barium bismuth tantalate (BaBi2Ta2O9) in Cmc2_1; ML-r²SCAN; total (electronic + ionic) dielectric constant: 72